Machine-learning estimates, not calculations

orthorhombic Si2N2O, Cu_i defect with a vacancy left by a missing Si atom as its nearest neighbour | ML-estimated HSE06 (remark: shallow levels aren't counted) | ε(-1/-2) above the valence band maximum 3.2 eV
β-Ga2O3, In on Ga's site next to K on Ga's site | surrogate HSE06 (remark: shallow levels aren't counted) | position of the +1/0 level above the VBM 0.64 eV
wurtzite ZnO, nearest-neighbour pair of Si on the O sublattice and an interstitial Na atom | surrogate HSE06 (remark: shallow levels aren't counted) | position of the +5/+3 level above the VBM 0.14 eV
bixbyite Sc2O3, Ni_Sc-Se_O pair | surrogate HSE06 (remark: shallow levels aren't counted) | transition level above valence band (-2/-3) 5.18 eV
HfZrO4 (Pc), complex of a Te_O substitution and an extra, interstitial chromium atom, an ordered alloy | ML-estimated HSE06 (remark: shallow levels aren't counted) | transition level above valence band (+8/+7) 0.67 eV
wurtzite GaN, complex of an extra, interstitial nitrogen atom and interstitial oxygen | ML-estimated HSE06 (remark: shallow levels aren't counted) | ε(+2/+1) referenced to the valence band edge 0.48 eV
3C-SiC, Cl_i-Fe_i complex | estimated HSE06 (remark: shallow levels aren't counted) | +3/+2 charge-state transition energy above the VBM 0.05 eV
rock-salt MgO, vacancy left by a missing Mg atom next to Se substituting for O | estimated HSE06 (remark: shallow levels aren't counted) | energy of the +4/+3 transition above the valence band top 0.41 eV
rutile TiO2, Fe atom occupying a Ti site next to an Y_Ti substitution | surrogate HSE06 (remark: shallow levels aren't counted) | thermodynamic +1/0 level above the valence band 0.52 eV
bulk 2H-WS2, Sc on W's site next to Si on S's site | ML-HSE06 (remark: shallow levels aren't counted) | transition level above valence band (-1/-2) 0.82 eV
β-Si3N4, Ti_Si-Zr_Si complex | ML-estimated HSE06 (remark: shallow levels aren't counted) | thermodynamic -1/-2 level above the valence band 4.7 eV
HfSiO4 (I41/amd), Al_Hf-Ta_Hf pair | ML-estimated HSE06 (remark: shallow levels aren't counted) | (+1/0) level measured from the valence band maximum 0.51 eV
InGaZnO4 (P2/m), Mn_Zn-V_Zn complex, an ordered alloy | ML-HSE06 (remark: shallow levels aren't counted) | transition level above valence band (-1/-2) 2.12 eV
diamond-cubic Ge, Li_i interstitial next to interstitial sodium | ML-predicted HSE06 (remark: shallow levels aren't counted) | +2/0 charge-state transition energy above the VBM 0.62 eV
baddeleyite (ZrO2), complex of a Cu atom at an interstitial site and a Cu_i interstitial | ML-HSE06 (remark: shallow levels aren't counted) | energy of the +4/+3 transition above the valence band top 1.9 eV
silicon, first-neighbour pair formed by substitutional Ag on the Si site and the F interstitial | estimated HSE06 (remark: shallow levels aren't counted) | thermodynamic charge transition level (0/-1) from the valence band 0.84 eV
monoclinic HfO2, first-neighbour pair formed by a single B atom replacing Hf and the H_i defect | ML-estimated HSE06 (remark: shallow levels aren't counted) | 0/-2 level relative to the VBM 4.17 eV
C (Fd-3m), N occupying one C site and one Sb atom in place of a host C atom side by side | ML-HSE06 (remark: shallow levels aren't counted) | position of the +1/0 level above the VBM 2.87 eV
α-quartz GeO2 (P3121), lanthanum at a germanium site next to phosphorus replacing a germanium atom | surrogate HSE06 (remark: shallow levels aren't counted) | E(+2/+1) − E_VBM 0.68 eV
CuAu-I ordered InGaAs2, Ga vacancy paired with an empty In lattice site at nearest-neighbour distance, an ordered alloy | ML-HSE06 (remark: shallow levels aren't counted) | transition level above valence band (0/-1) 0.17 eV
wurtzite AlN (P63mc), substitutional Ti on the Al site in the first coordination shell of the Na_Al substitutional defect | surrogate HSE06 (remark: shallow levels aren't counted) | transition level above valence band (-1/-2) 4.72 eV
alpha-Al2O3 (R-3c), complex of As at a site normally held by O and Cl substituting for O at nearest-neighbour separation | surrogate HSE06 (remark: shallow levels aren't counted) | +4/+3 thermodynamic level (from VBM) 1.17 eV
zinc-blende GaP (F-43m), Ag_Ga-Si_Ga complex | surrogate HSE06 (remark: shallow levels aren't counted) | ε(+1/0) referenced to the valence band edge 0.04 eV
zinc-blende GaSb, beryllium substituting for gallium paired with a rhenium atom occupying a gallium site | ML-HSE06 (remark: shallow levels aren't counted) | position of the 0/-1 level above the VBM 0.5 eV